Surrogate-model predictions

| Compound | Functional | Remark | Result |
|---|---|---|---|
| P6/mmm NbAu2(11-20) on Pnma Sb2Se3(100) | ML-estimated r2SCAN+rVV10 | this method failed a lab check: work of separation | work of interfacial separation 1.68 J m-2 |
| P63mc ZnO(11-20) on P-3m1 CaZn2P2(10-11) | ML-estimated r2SCAN+rVV10 | - | work of interfacial separation 1.25 J m-2 |
| I4/m Ti5Se4(110) on Pm-3m TmAu(100) | ML-estimated r2SCAN+rVV10 | - | work of interfacial separation 1.87 J m-2 |
| I4/mcm Pt3Ge(101) on R-3 ZnPtF6(01-12) | ML-estimated r2SCAN+rVV10 | this method failed a lab check: work of separation | work of interfacial separation 0.78 J m-2 |
| I4/mmm Hf3Te2(001) on P4/mmm MnAl(201) | ML-estimated r2SCAN+rVV10 | - | work of interfacial separation 0.8 J m-2 |
| Cmcm CaAg(001) on Pnnm OsP2(001) | ML-estimated r2SCAN+rVV10 | this method failed a lab check: work of separation | work of interfacial separation 2.39 J m-2 |
| R-3m RbLuS2(10-11) on C2/m As2Te3(001) | ML-estimated r2SCAN+rVV10 | - | work of interfacial separation 0.36 J m-2 |
| Cmcm HfSi2(021) on Pnma SrNbO3(100) | ML-estimated r2SCAN+rVV10 | - | work of interfacial separation 2.13 J m-2 |
| Ni(001)/Si-terminated W5Si3-structured Mo5Si3(110) interface | ML-estimated r2SCAN+rVV10 | this method has passed no lab check, and failed one on pairs that react | work of separation (WoS) 4.57 J m-2 |
| Ibam Na3AgO2(001) on Pnma CaTiO3(010) | ML-estimated r2SCAN+rVV10 | - | work of interfacial separation 1.64 J m-2 |
| Ta(110)/wurtzite-structured ZnO(11−20) interface | ML-estimated r2SCAN+rVV10 | this method failed a lab check: a work of adhesion's change between two substrates | work of separation (WoS) 2.96 J m-2 |
| P-6m2 MoC(11-20) on Pm-3m KMgH3(110) | ML-estimated r2SCAN+rVV10 | this method failed a lab check: work of separation | work of interfacial separation 1.56 J m-2 |